Machine-learning estimates (not first-principles results):

We ran ML-DFT-r2SCAN on Hf4CoOs2Ir (space group P4/mmm) and found that its shear modulus is 96 GPa.